ML estimates.

stack of two Li<sub>2</sub>TeO<sub>3</sub> monolayers / ML-r2SCAN+rVV10 (remark: this method failed a lab check) / W<sub>sep</sub>: 0.27 J m-2
stack of two Ta<sub>3</sub>SeI<sub>7</sub> monolayers / ML-r2SCAN+rVV10 (remark: this method failed a lab check) / W<sub>sep</sub>: 0.26 J m-2
stack of two NbO(OBr)<sub>2</sub> monolayers / ML-r2SCAN+rVV10 (remark: this method failed a lab check) / W<sub>sep</sub>: 0.26 J m-2
stack of two Bi<sub>2</sub>S<sub>3</sub> monolayers / ML-r2SCAN+rVV10 (remark: this method failed a lab check) / W<sub>sep</sub>: 0.27 J m-2
stack of two CaB<sub>2</sub>Se<sub>4</sub> monolayers / ML-r2SCAN+rVV10 (remark: this method failed a lab check) / W<sub>sep</sub>: 0.31 J m-2
stack of two Cu<sub>2</sub>S monolayers / ML-r2SCAN+rVV10 (remark: this method failed a lab check) / W<sub>sep</sub>: 0.40 J m-2
stack of two Hf<sub>2</sub>PSe<sub>2</sub> monolayers / ML-r2SCAN+rVV10 (remark: this method failed a lab check) / W<sub>sep</sub>: 0.34 J m-2
stack of two Sb<sub>2</sub>Te<sub>2</sub>S monolayers / ML-r2SCAN+rVV10 (remark: this method failed a lab check) / W<sub>sep</sub>: 0.31 J m-2
bilayer CrTeS4 / ML-r2SCAN+rVV10 (remark: this method failed a lab check) / W<sub>sep</sub>: 0.31 J m-2
stack of two ZnAl<sub>2</sub>S<sub>4</sub> monolayers / ML-r2SCAN+rVV10 (remark: this method failed a lab check) / W<sub>sep</sub>: 0.45 J m-2
stack of two ZnTe monolayers / ML-r2SCAN+rVV10 (remark: this method failed a lab check) / W<sub>sep</sub>: 0.29 J m-2
bilayer PbBi2S4 / ML-r2SCAN+rVV10 (remark: this method failed a lab check) / W<sub>sep</sub>: 0.28 J m-2